Estimates for ideal, clean interfaces

## Fm-3m Cu (111) on top of Pbcn V2C (010)
ML-predicted r2SCAN+rVV10 results
ideal work of separation (W_sep): 3.6 J/m²

## Cmc2_1 MoP2 (111) on top of Pm-3m RuAl (100)
ML-predicted r2SCAN+rVV10 results
ideal work of separation (W_sep): 5 J/m²

## Pnnm NiSb2 (010) on top of P4_2/mnm ZnF2 (100)
ML-predicted r2SCAN+rVV10 results
remark: this method failed a lab check: work of separation
ideal work of separation (W_sep): 0.3 J/m²

## Fd-3m TiW (111) [bcc (111)] on top of P6_3/mmc Be (0001)
ML-predicted r2SCAN+rVV10 results
ideal work of separation (W_sep): 4.1 J/m²

## Im-3m Li (100) on top of Fm-3m Cs2PtCl6 (110)
ML-predicted r2SCAN+rVV10 results
remark: this method failed a lab check: work of separation
ideal work of separation (W_sep): 1.4 J/m²

## P-3m1 Ag2F (10-10) on top of Fm-3m NaI (110)
ML-predicted r2SCAN+rVV10 results
remark: this method failed a lab check: work of separation
ideal work of separation (W_sep): 0.7 J/m²

## Pmmn Cu3Sn (021) on top of Fm-3m CsH (100)
ML-predicted r2SCAN+rVV10 results
remark: this method failed a lab check: work of separation
ideal work of separation (W_sep): 0.8 J/m²

## fluorite-structured CoSi2 (110) with a Cd (0001) overlayer
ML-predicted r2SCAN+rVV10 results
remark: this method has passed no lab check, and failed one on pairs that react
separation work: 1.7 J/m²

## Fm-3m Na2S (111) on top of R-3m Sr2NI (11-20)
ML-predicted r2SCAN+rVV10 results
ideal work of separation (W_sep): 0.4 J/m²

## P6/mmm FeSn (10-10) on top of P6_3/mmc K3Bi (0001)
ML-predicted r2SCAN+rVV10 results
remark: this method failed a lab check: work of separation
ideal work of separation (W_sep): 0.7 J/m²

## I4/mmm Pa(101) on P-3m1 PtSe2(0001)
ML-predicted r2SCAN+rVV10 results
ideal work of separation (W_sep): 2.7 J/m²

## Pm-3n V3Ge (110) on top of Fd-3m LaRh2 (110)
ML-predicted r2SCAN+rVV10 results
ideal work of separation (W_sep): 4.7 J/m²